Estimates, from a fitted model

Columns: ML-estimated formation enthalpy [eV/atom]; ML-estimated Debye temperature [kelvin]; ML-estimated atomic volume [Å³]
TbOBr = -3.27 239 20.0
V$_{4}$HoS$_{7}$ = -1.36 384 17.26
Lu$_{3}$H = -0.36 203 22.2
Y3Al3SiO11 = -3.68 653 11.35
CaH$_{2}$I$_{4}$ = -0.89 129 31.6
BiSF = -1.30 197 20.1
Nd$_{0.75}$Al$_{0.25}$H$_{4}$NS$_{2}$O$_{8}$ = -1.62 372 10.76
rhombohedral nickel metasilicate (space group R$\bar{3}$c, no. 167) = -2.37 712 9.62